Surrogate-model predictions

Task: estimate the estimated DFT-HSE06 result for Ti on Mg's site next to interstitial Cl in MgO in Fm-3m.
Answer: pairing energy for Ti(Mg)× + Clᵢ′ ⇌ (Ti(Mg)–Clᵢ)′ (energy cost of separating the pair) 0.67 eV

Task: estimate the ML-DFT-HSE06 result for Ba on Ge's site next to F on O's site in alpha-quartz GeO2 in P3121 (remark: shallow levels aren't counted).
Answer: trap level Et − Ev (+2/+1) 0.61 eV

Task: estimate the ML-DFT-HSE06 result for interstitial Na next to interstitial Na in diamond cubic Si in Fd-3m.
Answer: pairing energy for Naᵢ• + Naᵢ• ⇌ (Naᵢ–Naᵢ)•• (energy cost of separating the pair) -0.36 eV

Task: estimate the ML-predicted DFT-HSE06 result for the (La(Mo) + Lu(Mo)) complex in molybdenite (MoS₂) in P6₃/mmc, #194.
Answer: pairing energy for La(Mo)• + Lu(Mo)′ ⇌ (La(Mo)–Lu(Mo))× (energy cost of separating the pair) 0.76 eV

Q: What does ML-predicted DFT-HSE06 give for Nb on Zr's site next to P on Zr's site in monoclinic ZrO2 in P21/c (remark: shallow levels aren't counted)?
A: The trap depth Ec − Et (-1/-2) is 0.64 eV.

Task: estimate the surrogate DFT-r2SCAN result for v(N)-mediated Se(N) diffusion in orthorhombic Si₂N₂O in Cmc2₁, #36 (charge state +2).
Answer: migration barrier 4.49 eV

Task: estimate the ML-estimated DFT-HSE06 result for P on N's site next to Ta on Al's site in wurtzite AlN in P63mc.
Answer: pairing energy for P(N)× + Ta(Al)× ⇌ (P(N)–Ta(Al))× (energy cost of separating the pair) 0.62 eV

Q: What does ML-estimated DFT-HSE06 give for the (Li(Ga) + Y(Ga)) complex in wurtzite GaN (remark: shallow levels aren't counted)?
A: The trap level Et − Ev (+1/0) is 0.11 eV.

Q: What does ML-DFT-HSE06 give for the (Se(S) + Cᵢ) complex in 2H-WS₂?
A: The pairing energy for Se(S)× + Cᵢ•• ⇌ (Se(S)–Cᵢ)•• (energy cost of separating the pair) is 0.06 eV.

Task: estimate the ML-estimated DFT-HSE06 result for the (S(O) + v(O)) complex in theta-Al₂O₃.
Answer: pairing energy for neutral pair from neutral constituents (energy cost of separating the pair) 0.29 eV

Q: What does ML-predicted DFT-HSE06 give for the (In(Hf) + Re(Zr)) complex in ordered Hf₀.₅Zr₀.₅O₂ in Pc, #7 (an ordered alloy)?
A: The pairing energy for In(Hf)′ + Re(Zr)× ⇌ (In(Hf)–Re(Zr))′ (energy cost of separating the pair) is 0.09 eV.

Task: estimate the surrogate DFT-HSE06 result for the (Al(Hf) + Cuᵢ) complex in monoclinic HfO₂ in P2₁/c, #14 (remark: shallow levels aren't counted).
Answer: trap level Et − Ev (0/-2) 5.15 eV

Q: What does estimated DFT-HSE06 give for the (Ca(Ga) + v(Ga)) complex in zinc-blende GaP in F4̄3m, #216 (remark: shallow levels aren't counted)?
A: The trap level Et − Ev (-3/-4) is 1.66 eV.

Task: estimate the ML-DFT-HSE06 result for In on Si's site next to Mg on C's site in 4H-SiC in P63mc (remark: shallow levels aren't counted).
Answer: trap level Et − Ev (-1/-2) 2.31 eV

Q: What does surrogate DFT-HSE06 give for Na on Ga's site next to O on As's site in zinc-blende GaAs in F-43m (remark: shallow levels aren't counted)?
A: The trap level Et − Ev (0/-1) is 0.08 eV.

Q: What does ML-estimated DFT-r2SCAN give for interstitial Ge diffusion in rhombohedral LaAlO₃ in R3̄c, #167 (charge state 0)?
A: The migration barrier is 1.03 eV.

Task: estimate the ML-DFT-HSE06 result for the (Clᵢ + Nᵢ) complex in beta-Ga₂O₃ in C2/m, #12.
Answer: pairing energy for Clᵢ′ + Nᵢ′ ⇌ (Clᵢ–Nᵢ)′′ (energy cost of separating the pair) 0.37 eV

Q: What does ML-estimated DFT-HSE06 give for the (N(O) + Cᵢ) complex in cubic Y₂O₃ in Ia3̄, #206 (remark: shallow levels aren't counted)?
A: The trap level Et − Ev (+1/-1) is 3.58 eV.

Q: What does ML-predicted DFT-HSE06 give for Si migration by the interstitial mechanism in Ge in Fd-3m (diamond-cubic, charge +2)?
A: The migration barrier is 1.09 eV.

Q: What does ML-predicted DFT-HSE06 give for He migration by the interstitial mechanism in InP in F-43m (zinc-blende, charge 0)?
A: The migration barrier is 0.79 eV.

Q: What does estimated DFT-HSE06 give for the (v(O) + Feᵢ) complex in alpha-BeO (remark: shallow levels aren't counted)?
A: The trap level Et − Ev (0/-1) is 7.34 eV.

Task: estimate the ML-predicted DFT-HSE06 result for Ta on W's site next to Ti on W's site in 2H-WSe2 in P63/mmc.
Answer: pairing energy for neutral pair from neutral constituents (energy cost of separating the pair) 0.09 eV

Task: estimate the ML-predicted DFT-r2SCAN result for v(O)-mediated Cl(O) diffusion in anatase TiO₂ in I4₁/amd, #141 (charge state +1).
Answer: migration barrier 2.64 eV

Task: estimate the ML-DFT-r2SCAN result for interstitial Pd diffusion in hexagonal La₂O₃ in P3̄m1, #164 (charge state +4).
Answer: migration barrier 1.59 eV

Task: estimate the ML-predicted DFT-r2SCAN result for Re migration by the vacancy mechanism in YOF in R-3m (rhombohedral, on Y's site, paired with a vacancy of Y, charge -4).
Answer: migration barrier 3.07 eV

Task: estimate the ML-DFT-HSE06 result for v(Cd)-mediated Hf(Cd) diffusion in zinc-blende CdTe in F4̄3m, #216 (charge state 0).
Answer: migration barrier 1.46 eV

Task: estimate the ML-estimated DFT-r2SCAN result for interstitial Te diffusion in diamond-cubic C in Fd3̄m, #227 (charge state +2).
Answer: migration barrier 6.14 eV

Q: What does surrogate DFT-r2SCAN give for interstitial vanadium diffusion in tetragonal SnO in P4/nmm, #129 (charge state +5)?
A: The migration barrier is 1.02 eV.

Task: estimate the estimated DFT-HSE06 result for the (Be(Sc) + N(O)) complex in C-type Sc₂O₃.
Answer: pairing energy for neutral pair from neutral constituents (energy cost of separating the pair) 2.09 eV

Q: What does ML-estimated DFT-HSE06 give for Mn on Si's site next to a vacancy of Si in HfSiO4 in I41/amd (remark: shallow levels aren't counted)?
A: The trap level Et − Ev (-3/-4) is 3.29 eV.